K2ZrS3 (space group Cmcm), temperature: 300; ML-r²SCAN+rVV10; mean lattice thermal conductivity with one isotope of each element at 300 K by the Boltzmann equation in r2SCAN 1.0 W/(m K)
Ca2ScTeIrS4 (space group R3m, rhombohedral), at 300 K; ML-r²SCAN; isotopically pure lattice thermal conductivity 4 W/(m K)
ZnCrO4 (space group C222_1, orthorhombic), at 300 K; ML-r²SCAN; isotopically pure lattice thermal conductivity 1.6 W/(m K)
LaMn3Zr4O12 (space group Im-3), at 300 K; ML-r²SCAN+U; isotopically pure lattice thermal conductivity 3.2 W/(m K)